Every entry in this file is a machine-learned estimate of what the listed functional would return, not a calculated or measured result. Some random noise has been added.

The estimated DFT-HSE06 functional places the binding energy (positive if they attract) (between neutral defects) for F on O's site next to interstitial Mn in HfZrO4 (Pc, an ordered alloy) at 0.2 eV.
The predicted binding energy (positive if they attract) (between neutral defects) for Se on Si's site next to interstitial Sc in zinc-blende SiGe (F-43m, an ordered alloy), using estimated DFT-HSE06, is 1.09 eV.
Estimated DFT-r2SCAN predicts the interface segregation energy for the Zr interstitial at an interface site in the Zr2Si/SiGe(001) stack (remark: an idealized interface) to be -2.43 eV.
The estimated DFT-HSE06 functional places the pair binding energy (positive = bound) for neutral defects for the Zn-Au pair (Zn_i–Au_i) in diamond-cubic germanium at about 1.4 eV.
Property: pair binding energy (neutral pair from neutral constituents, positive means attraction); system: interstitial Cr next to interstitial H in zinc-blende GaAs (F-43m); estimated DFT-HSE06 value: 1.8 eV.
With exchange and correlation described by estimated DFT-r2SCAN, the dopant segregation energy (positive if the dopant prefers the semiconductor interior to every interface site) for the Ti/Ge(110) interface with an extra Ru atom between lattice sites (remark: an idealized interface) is -2.88 eV.
In this work, the E_bind for neutral defects (positive if bound) for a P_N-Co_i pair in zinc blende BN at the estimated DFT-HSE06 level is about 1.8 eV.
With exchange and correlation described by estimated DFT-HSE06, the association energy (positive means attraction) for neutral pair from neutral constituents for a Mn interstitial next to a Hf atom occupying a Ge lattice site in zinc-blende SiGe (atomically ordered alloy) is 1.2 eV.
Q: What is the estimated r2SCAN+rVV10 relaxed work of adhesion for an interface holding 5.5 atoms of Ti per square nanometre between Rh(001) and fluorite-type ThO2(111) (remark: this method failed a lab check: a work of adhesion's change between two substrates)? A: 1.80 J/m2.
We consider Br on O's site next to La on Zn's site in wurtzite ZnO (P63mc), for which the estimated DFT-HSE06 binding energy (positive if they attract) (between neutral defects) is about -0.43 eV.
